amorphous germanium-silicon-tellurium-sulfur (27 at.% Ge, 32 at.% Si, 24 at.% Te and 17 at.% S) | an ML model of a learned potential | mass density 3.87 g/cm³